Surrogate-model predictions (not first-principles results).

At the ML-HSE level, monoclinic B6I8Cl2O4 [C2/c, #15] shows a predicted band gap E_g of 3.8 eV.

According to ML-HSE, GeS2 [P-4m2] has a predicted band gap E_g of 2.2 eV.

At the ML-DD-r2SCANH with spin-orbit coupling level, CS2 [P21/c] shows a predicted band gap E_g of 4.3 eV.

At the ML-HSE level, monoclinic InGeSiSb [Cc, #9] shows a predicted band gap E_g of 0.7 eV.